Approximate values from a learned model for materials that may not exist (not calculations)

PrW2F11 (Ibam, no. 72) / ML-r²SCAN+U / hole mass: 12.6 m_e
FrSnCl3 (P4/mbm, no. 127) / ML-r²SCAN+rVV10 / hole mass: 0.163 m_e
Ag3PtCl7 (Cm, no. 8) / ML-r²SCAN+rVV10 / hole mass: 2.97 m_e
K3TaMn3Si3Ni2O16 (Cm) / ML-r²SCAN+U / hole mass: 7.3 m_e
FrNa12Tl3F16 (Cmcm, no. 63) / ML-r²SCAN / hole mass: 2.31 m_e
Fr3RbLa4W8O32 (C2/c, no. 15) / ML-r²SCAN / hole mass: 11.1 m_e
Fr2IrCl6 (Fm-3m, no. 225) / ML-r²SCAN+rVV10 / hole mass: 6.8 m_e
PdSeBr2 (P-1, no. 2) / ML-r²SCAN+rVV10 / hole mass: 1.56 m_e
K4Ag2AsP (Amm2, no. 38) / ML-r²SCAN+rVV10 / hole mass: 2.95 m_e
Cd5MgO6 (C2/m, no. 12) / ML-r²SCAN / hole mass: 1.08 m_e
UB6O12 (P2_1/c, no. 14) / ML-r²SCAN / hole mass: 8.9 m_e
Ba9Sr3ZnRu12S36O (Cmc2_1, no. 36) / ML-r²SCAN / hole mass: 5.9 m_e
P2SiO6F2 (P-3) / ML-r²SCAN+rVV10 / hole mass: 4.1 m_e
Ba4UTi3O12 (I4/mmm, no. 139) / ML-r²SCAN+rVV10 / hole mass: 7.3 m_e
Ag4SeS (I41md) / ML-r²SCAN+rVV10 / hole mass: 0.73 m_e
Cd3In2Si3O12 (Ia-3d, no. 230) / ML-r²SCAN / hole mass: 7.8 m_e
TlAc(PoO3)2 (R-3, no. 148) / ML-r²SCAN / hole mass: 1.28 m_e
Rb6Li2Ca3Am2Cd3F26 (P4/mbm) / ML-r²SCAN / hole mass: 47 m_e
BaGeS2 (I-4m2, no. 119) / ML-r²SCAN+rVV10 / hole mass: 0.65 m_e
InSiS3 (P1, no. 1) / ML-r²SCAN / hole mass: 1.67 m_e
Cs2AgVSe4 (P-1) / ML-r²SCAN+rVV10 / hole mass: 2.01 m_e
SrLaTlSe3 (P63) / ML-r²SCAN+rVV10 / hole mass: 0.69 m_e
Cs2ZrW3O12 (P-1) / ML-r²SCAN / hole mass: 6.3 m_e
Ca2SiSe4 (Ama2, no. 40) / ML-r²SCAN+rVV10 / hole mass: 1.19 m_e
InAl4Te7 (Pmn2_1, no. 31) / ML-r²SCAN+rVV10 / hole mass: 3.3 m_e
CuInCl4 (I-4, no. 82) / ML-r²SCAN+rVV10 / hole mass: 11.1 m_e
Ba5AlInSe8 (Pm, no. 6) / ML-r²SCAN+rVV10 / hole mass: 1.77 m_e
SrAg2TiSe3S (P1, no. 1) / ML-r²SCAN+rVV10 / hole mass: 0.42 m_e
Rb2BaOs2O7 (I4/mmm, no. 139) / ML-r²SCAN / hole mass: 2.57 m_e
Rb4Ce2SiTeO6 (P1, no. 1) / ML-r²SCAN / hole mass: 28.1 m_e
RbNa2UFeBr10 (P-3m1, no. 164) / ML-r²SCAN+U+rVV10 / hole mass: 14.9 m_e
Mg3Mn2Nb2MoO12 (P-1) / ML-r²SCAN+U / hole mass: 11.5 m_e